crystal  functional  remark  energy per unit area required to separate the layers [J/m^2]
SnTe5 (2L)  ML-r²SCAN+rVV10  this method failed a lab check  0.348
bilayer SiP2S6  ML-r²SCAN+rVV10  this method failed a lab check  0.259
SbTe (2L)  ML-r²SCAN+rVV10  this method failed a lab check  0.341
RhO2 (2L)  ML-r²SCAN+rVV10  this method failed a lab check  0.458
ZnPSe3 (2L)  ML-r²SCAN+rVV10  this method failed a lab check  0.260
HgZnAsBr (2L)  ML-r²SCAN+rVV10  this method failed a lab check  0.343
bilayer YTe2Se  ML-r²SCAN+rVV10  this method failed a lab check  0.387
bilayer CaHBr  ML-r²SCAN+rVV10  this method failed a lab check  0.278